# Learned estimates of DFT results for materials that may not exist (not first-principles results)

ML-r2SCAN with HSE06 band edges predicts that a Hf3Rh5 contact on Si (110) (remark: this method failed a lab check) has an electron injection barrier of 0.58 eV.